Machine-learning estimates, not calculations

| formula | theory | remark | work of separation [J/m2] |
|---|---|---|---|
| MnPd(001) (P4/mmm)/ZnCr2O4(100) (Fd-3m) interface | ML-r2SCAN+rVV10 | this method failed a lab check: work of separation | 2.77 |
| ScGe(001) (Cmcm)/V3Sn(100) (Pm-3n) interface | ML-r2SCAN+rVV10 | - | 3.36 |
| FeNi3(110) (Pm-3m)/SrBi2O4(100) (C2/m) interface | ML-r2SCAN+rVV10 | this method failed a lab check: work of separation | 1.33 |
| Nb3Te4(10-10) (P6_3/m)/Ba3GeO(010) (Pnma) interface | ML-r2SCAN+rVV10 | this method failed a lab check: work of separation | 1.02 |
| Ir(111) (Fm-3m)/BaSiO3(001) (P2_12_12_1) interface | ML-r2SCAN+rVV10 | this method failed a lab check: work of separation | 1.09 |
| Os(0001) (P6_3/mmc)/Ar(111) (Fm-3m) interface | ML-r2SCAN+rVV10 | this method failed a lab check: work of separation | 0.17 |
| Fm-3m Th(100) on R-3 ZnTiO3(10-14) | ML-r2SCAN+rVV10 | this method failed a lab check: work of separation | 2.25 |
| Fe2B(211) (I4/mcm)/NbAs(101) (I4_1md) interface | ML-r2SCAN+rVV10 | - | 3.37 |
| NbRh3(100) (Pm-3m)/Ar(100) (Fm-3m) interface | ML-r2SCAN+rVV10 | this method failed a lab check: work of separation | 0.21 |
| Sr3SnO(100) (Pm-3m)/AgGaS2(101) (I-42d) interface | ML-r2SCAN+rVV10 | this method failed a lab check: work of separation | 1.59 |
| Y2BiO2(101) (I4/mmm)/Ag2BaSnSe4(001) (I222) interface | ML-r2SCAN+rVV10 | this method failed a lab check: work of separation | 1.09 |
| Fd-3m CoCr2O4(100) on Fm-3m SrF2(110) | ML-r2SCAN+rVV10 | - | 1.17 |
| HfSi2(010) (Cmcm)/B(01-12) (R-3m) interface | ML-r2SCAN+rVV10 | this method failed a lab check: work of separation | 4.61 |
| Fm-3m VN(100) on C2/m Al2O3(100) | ML-r2SCAN+rVV10 | this method failed a lab check: work of separation | 2.03 |
| WC(10-10) (P-6m2)/NaCl(110) (Fm-3m) interface | ML-r2SCAN+rVV10 | this method failed a lab check: work of separation | 0.35 |
| Pd(110) (Fm-3m)/Gd2BiO2(001) (I4/mmm) interface | ML-r2SCAN+rVV10 | - | 3.81 |
| Fm-3m Ca(110) on P-3m1 CaMg2Sb2(0001) | ML-r2SCAN+rVV10 | this method failed a lab check: work of separation | 1.06 |
| Y2C3(110) (I-43d)/RbBr(100) (Fm-3m) interface | ML-r2SCAN+rVV10 | this method failed a lab check: work of separation | 0.57 |
| Fm-3m Cs2TeBr6(111) on P-3m1 AgScSe2(10-10) | ML-r2SCAN+rVV10 | - | 0.29 |
| Pt2Si(112) (I4/mmm)/P2O5(100) (Pnma) interface | ML-r2SCAN+rVV10 | this method failed a lab check: work of separation | 0.2 |
| Ba(110)/zircon-structured YVO4(100) interface | ML-r2SCAN+rVV10 | this method failed a lab check: a work of adhesion's change between two substrates | 1.23 |
| Ta(110) on Ga2O3(11−20) (corundum structure) | ML-r2SCAN+rVV10 | this method failed a lab check: a work of adhesion's change between two substrates | 3.61 |
| CaF2(111) (Fm-3m)/ZrSe2(0001) (P-3m1) interface | ML-r2SCAN+rVV10 | - | 0.28 |
| P4/mmm CuAu(001) on Cmcm ScSi(001) | ML-r2SCAN+rVV10 | - | 3.06 |